In place of calculations or measurements, all entries below give a machine-learned model's estimate of what the named method would yield. Some random noise has been added.

With ML-predicted HSE06, the binding energy of the added interstitial for one Zn atom in an interstitial position trapped by the BiV cluster in α-germanium (remark: all defects neutral) is 3.8 eV.
We consider a substitutional bismuth impurity at the oxygen site paired with a substitutional bismuth impurity at the oxygen site in HfZrO₄ (hafnium zirconate) (Pc, an ordered alloy), for which the ML-predicted HSE06 binding energy (positive if they attract) (between neutral defects) is 1.0 eV.
Question: For the Ag(111)/Ca-terminated CaTiO3(010) (orthorhombic perovskite structure) junction incorporating an amount of S equivalent to 0.60 ML (remark: this method failed a lab check: a work of adhesion's change between two substrates), what is the relaxed film-substrate work of separation in ML-predicted r²SCAN+rVV10? Answer: 0.9 J/m^2.
The relaxed interfacial work of separation obtained with ML-predicted r²SCAN+rVV10 for the interface between Cu(111) and CaO(001) (rock salt structure) containing N at a dose of 8.8e14 cm^-2 (remark: this method failed a lab check: a work of adhesion's change between two substrates) is 0.4 J/m^2.
The ML-predicted HSE06 data give the complex binding energy for neutral pair from neutral constituents (positive if bound) for Mo on Si's site next to interstitial Ru in diamond cubic Si (Fd-3m) as 1.8 eV.
Based on ML-predicted HSE06, the pair binding energy (neutral pair from neutral constituents, isolated defects minus complex) for a complex of an oxygen substitutional and the vanadium interstitial in diamond cubic silicon (Fd-3m, #227) is estimated at 2.3 eV.
